Task: estimate the ML-r2SCAN meta-GGA result for a Be3Al21Cu20(001) slab (space group Immm, orthorhombic).
Answer: work function 4.6 eV

Q: What does ML-r2SCAN meta-GGA give for a TaMn2(0001) slab (space group P63/mmc, hexagonal)?
A: The work function is 4.0 eV.